At the ML-r2SCAN+rVV10 level, CaBN₂O₄F₂·2H₂O [P2₁/c, #14] shows an effective hole mass of 21.2 m_0.
According to ML-r2SCAN+rVV10, FrCsBrCl₆F [P4/mmm, #123] has an effective hole mass of 2.85 m_0.
At the ML-r2SCAN+rVV10 level, BeSi7B55As7 [P1] shows an effective hole mass of 0.85 m_0.
At the ML-r2SCAN level, BaEuHfScO₆ [F4̄3m, #216] shows an effective hole mass of 2.93 m_0.